- HgBaSe2 in Pmc2_1, potassium dopant on a barium site: ML-r2SCAN+rVV10 with HSE06 band edges (remark: further charges may be stable) transition level ε(0/-1) measured from the VBM 0.2 eV
- Sn2Ba5N6 in P2_12_12_1, nitrogen self-interstitial: ML-r2SCAN with HSE06 band edges (remark: further charges may be stable) transition level ε(0/-1) measured from the VBM 1.6 eV
- SnGeO4 in I4_1md, vanadium dopant on a tin site: ML-r2SCAN with HSE06 band edges (remark: further charges may be stable) transition level ε(0/-1) measured from the VBM 2.9 eV
- tricalcium divanadate (Ca3V2O8) in R-3m, missing calcium atom: ML-r2SCAN with HSE06 band edges (remark: further charges may be stable) transition level ε(0/-1) measured from the VBM 1.0 eV
- dysprosium(III) oxide (Dy2O3) in C2/m, nitrogen dopant on an oxygen site: ML-r2SCAN with HSE06 band edges (remark: further charges may be stable; 4f levels left out) transition level ε(0/-1) measured from the VBM 2.0 eV
- SnCuEr3S7 in P6_3, antimony dopant on a tin site: ML-r2SCAN with HSE06 band edges (remark: further charges may be stable; 4f levels left out) transition level ε(0/-1) measured from the VBM 1.4 eV
- YDS (Y2Si2O7) in P2_1/c, fluorine dopant on an oxygen site: ML-HSE06 (remark: further charges may be stable) transition level ε(0/-1) measured from the VBM 5.4 eV
- V2Te9 in P-1, selenium dopant on a tellurium site: ML-HSE06 (remark: further charges may be stable) transition level ε(0/-1) measured from the VBM 0.9 eV
- GaZn2O2N in Cmc2_1, magnesium dopant on a gallium site: ML-r2SCAN with HSE06 band edges (remark: further charges may be stable) transition level ε(0/-1) measured from the VBM 1.1 eV
- Ga27As26P in P1, antisite phosphorus on the gallium sublattice: ML-DD-RSH-CAM (remark: further charges may be stable) transition level ε(0/-1) measured from the VBM 1.6 eV
- ZnCdSe2 in Pmn2_1, gallium dopant on a selenium site: ML-r2SCAN+rVV10 with HSE06 band edges (remark: further charges may be stable) transition level ε(0/-1) measured from the VBM 1.4 eV
- indium sesquioxide (In2O3) in R-3c, vanadium dopant on an indium site: ML-DD-RSH-CAM (remark: further charges may be stable) transition level ε(0/-1) measured from the VBM 3.7 eV
- Pd2Mo3Na4Se5S5 in Cc, antisite sulfur on the molybdenum sublattice: ML-r2SCAN+rVV10 with HSE06 band edges (remark: further charges may be stable) transition level ε(0/-1) measured from the VBM 1.0 eV
- AlYLa2Te6 in Cmc2_1, missing tellurium atom: ML-r2SCAN with HSE06 band edges (remark: further charges may be stable) transition level ε(0/-1) measured from the VBM 1.7 eV
- CaSiB2O6 in R-3, nitrogen dopant on an oxygen site: ML-r2SCAN with HSE06 band edges (remark: further charges may be stable) transition level ε(0/-1) measured from the VBM 3.5 eV
- GaLa2N3 in C2/c, magnesium dopant on a gallium site: ML-DD-RSH-CAM (remark: further charges may be stable) transition level ε(0/-1) measured from the VBM 0.3 eV